Estimates, from a fitted model

For each compound: ML-estimated lattice constant a [Å]; ML-estimated heat of formation [eV/atom]; ML-estimated Debye temperature θ_D [kelvin]; ML-estimated linear thermal expansion coefficient [10⁻⁶/K]
BiV$_{0.7}$P$_{0.3}$O$_{4}$ (space group P3$_{1}$21, #152), 7.76 -2.0 301 9
Ga$_{3}$B$_{2}$Au (space group P6/mmm, #191), 4.282 -0.09 322 12
Er(SiPt)$_{2}$ (space group I4/mmm, #139), 4.138 -1.1 248 11
(TaH$_{4}$)$_{3}$SbO$_{8}$ (space group I$\bar{4}$2m, #121), 8.46 -1.2 274 20
RbGeF3 (space group Pm-3m), 5.817 -2.6 203 29
Ta$_{3.8}$Nb$_{1.2}$Si$_{3}$ (space group I4/mcm, #140), 6.68 -0.61 414 7.7
Ce$_{4}$Zn$_{2}$P$_{5}$ (space group P$\bar{3}$m1, #164), 4.794 -1.3 295 12
NaZnI$_{2}$KBrO$_{7}$ (space group P4$_{1}$2$_{1}$2, #92), 7.80 -1.1 229 31